{"compound": "Bi(011̄2)/1L-HfS₂", "method": "ML-r2SCAN+rVV10", "rigid work of separation [J/m²]": 0.34}